## (310) Ga3Sr4LiN6 surface (space group No. 229)
ML-r²SCAN results
surface energy per unit area: 1.00 J m-2

## (10-1) PtSi2O6 surface (space group No. 14)
ML-r²SCAN results
surface energy per unit area: 1.37 J m-2

## In3SbS4 (space group I-42d), (110) surface
ML-r²SCAN results
surface energy per unit area: 0.21 J m-2

## (311) Y16Pd7Zr6 surface (space group No. 225)
ML-GGA-PBEsol results
surface energy per unit area: 1.34 J m-2

## (001) AgScC6Te2 surface (space group No. 11)
ML-r²SCAN results
surface energy per unit area: 0.05 J m-2

## Mg8Cd2SeS9 (space group P3m1), (0001) surface
ML-r²SCAN results
surface energy per unit area: 0.50 J m-2

## (102) VSn3O5 surface (space group No. 99)
ML-r2SCAN+U results
surface energy per unit area: 0.43 J m-2

## Si16O15N (space group Pm), (100) surface
ML-r²SCAN results
surface energy per unit area: 0.92 J m-2

## (11-20) Mo15Se19 surface (space group No. 176)
ML-r²SCAN results
surface energy per unit area: 0.32 J m-2

## Y2CaSeO6 (space group Fm-3m), (111) surface
ML-r²SCAN results
surface energy per unit area: 0.49 J m-2

## (110) La4GeAsN surface (space group No. 63)
ML-r2SCAN+rVV10 results
surface energy per unit area: 0.93 J m-2

## (100) Na3AsTe3 surface (space group No. 53)
ML-r2SCAN+rVV10 results
surface energy per unit area: 0.29 J m-2